Output of a DFT surrogate for known or invented materials (not calculations).

When hexagonal Ti2AlC(0001) grown on monoclinic Y2SiO5(11-1) is calculated with ML-r2SCAN+rVV10 (remark: this method failed a lab check), the work per unit area to separate the interface into two free surfaces is 1.8 J/m2.

When the (0001) surface plane of Na3AgMo2O8 in R-3m is calculated with ML-r2SCAN, the E_surf is 0.5 J/m2.